Rough figures, taken from calculations and perturbed at random.

This section concerns a Nb5Si3(110) contact on cubic ZrO2(110) (remark: this method failed a lab check: a barrier's change between two metals on one substrate), whose p-SBH in approximate r²SCAN+rVV10 with HSE06 band edges is 3.77 eV.
For Al_Si at the a-Mo0.33Si0.67/Si contact (plane 2, site 1, 4 Si neighbours, sample 1), the approximate r²SCAN (VASP, relaxed, force limit: 0.01) E_seg relative to the bulk is -0.83 eV.
Applied to a vacancy of Mo next to interstitial H in 2H-MoS2 (P63/mmc), approximate HSE06 gives the (0/−) thermodynamic transition level below the conduction band edge as 0.80 eV.
Our approximate HSE06 with spin–orbit coupling estimate of the electron barrier from Zn0.625Mg0.375S0.5625Te0.4375 into MgS for Zn0.625Mg0.375S0.5625Te0.4375/MgS on Hg0.5Mg0.5S(001) is 0.32 eV.
The p-SBH obtained with approximate r²SCAN+rVV10 with HSE06 band edges for a Ni(110) contact on InAs(110) (remark: this method failed a lab check: a barrier's change between two metals on one substrate) is about 0.77 eV.
Applied to the S-doped a-Ti0.50Si0.50/Si contact (wide sample 3, dopant on Si site 2 in the film, next to 4 Ti + 2 Si), approximate r²SCAN (VASP, unrelaxed) gives the E_seg relative to the bulk as -2.00 eV.
The hole barrier from CsS into MgAl2O4 obtained with approximate r²SCAN+rVV10 with HSE06 band edges for MgAl2O4(110) covered by CsS(011) is 3.6 eV.
In the case of H_i diffusion in bulk 2H-tungsten diselenide (P63/mmc, charge state +1), the migration barrier within the (0 0 1) plane from approximate r2SCAN is about 1.0 eV.
Our approximate r²SCAN+rVV10 with HSE06 band edges estimate of the hole barrier from Cu2HgGeS4 into SrSe for SrSe(100) covered by Cu2HgGeS4(110) is about 0.1 eV.
The value we adopt for the approximate r²SCAN (VASP, relaxed) shift in the Schottky barrier for electrons of B for Si in plane 2 (site 1, with 4 Si as neighbours) at a contact of amorphous Ti0.50(Si,Ge)0.50 on Si0.5Ge0.5, sample 3 is about 0.34 eV.
Note that the approximate r2SCAN band offset shift (Si0.75Ge0.25 − Si) for Sn in place of Ge or Si at the interface of Si0.75Ge0.25 on Si(001) (0.42×10¹⁴ per cm²) (remark: the alloy is an ordered stand-in) is about 0.01 eV.
Going by approximate PBE0, the (2+/+) thermodynamic transition level above the valence band edge for the La_Hf–H_i complex in monoclinic hafnia (remark: the host may rearrange around La_Hf–H_i(+2)) should be about 0.65 eV.
For reference, the approximate HSE06 binding energy (energy released on pairing) for neutral defects for the La_Hf–Sn_Hf complex in monoclinic hafnia (P21/c) is 0.29 eV.
Q: What is the approximate r²SCAN+rVV10 with HSE06 band edges hole barrier from YSF into SrMg2Bi2 for SrMg2Bi2(0001) covered by YSF(0001)? A: about -3.47 eV.
If you need the hole barrier from In0.4375Al0.4375Ga0.125As into AlP0.5Sb0.5 for the junction between In0.4375Al0.4375Ga0.125As and AlPSb (50% Sb), strained to InP (001), approximate HSE06 with spin–orbit coupling gives about -0.19 eV.
Property: binding energy (energy released on pairing) for neutral defects; system: the B_Si–Sb_Si complex in diamond cubic silicon; approximate HSE06 value: about 1.76 eV.
Result for an interstitial oxygen impurity at the film-substrate interface of Si0.75Ge0.25 on Si(001) (0.84×10¹⁴ cm⁻²) (remark: the alloy is an ordered stand-in; a nearly equal site gives another shift), approximate r2SCAN level, E_seg (relative to bulk Si0.75Ge0.25): about 0.01 eV.
Here the work of interfacial separation for PbTe(100) with a TaRu(101) overlayer (remark: this method failed a lab check: work of separation) is given by approximate r²SCAN+rVV10 as 2.43 J/m2.
